- monoclinic BiGa$_{3}$S$_{6}$ in P2$_{1}$/m, monoclinic: ML-DFT-r2SCAN E(VB) − E(VB−1) 0.02 eV
- Eu2PI in R-3m: ML-r2SCAN+U Θ$_{CW}$ 12 K
- CeY3N4 in Cmmm: ML-DFT-r2SCAN reflectance at a wavelength of 650 nm 18 %
- InCoSeO6 in P-31c: ML-r2SCAN+U predicted minimum vertical band gap in the presence of SOC 2.3 eV
- MgCr4O8 in Pm: ML-r2SCAN+U E(next same-spin CB) − E(lowest CB) 0.1 eV
- cubic NiCu$_{7}$H$_{6}$ in Fm-3m, cubic: ML-DFT-r2SCAN volume per atom 8.4 Å³ per atom
- orthorhombic FrCuRuF$_{8}$ in Cmm2, orthorhombic: ML-DFT-r2SCAN electron effective mass for density of states calculations 10 m0
- hexagonal CdS (0001)A/monoclinic La$_{2}$Si$_{2}$O$_{7}$ (011) interface: ML-r2SCAN+rVV10 with HSE06 band edges CBO (film relative to the substrate) -3.6 eV
- orthorhombic Sr$_{3}$As$_{2}$ in Cmcm, orthorhombic: ML-r2SCANh, of the electrons alone, at long wavelengths RI 2.7
- monoclinic Cr$_{13}$Ge$_{39}$Mo$_{12}$ in P2/c, monoclinic: ML-DFT-r2SCAN average imaginary part of the interband relative permittivity (800–2500 nm) 23
- orthorhombic Cs$_{3}$CoO$_{2}$ in Pnma, orthorhombic: ML-r2SCAN and HSE06 max. polar LO freq. 723 cm-1
- triclinic VPd$_{5}$Co$_{5}$ in P1, triclinic: ML-DFT-r2SCAN magnetization 0.67 T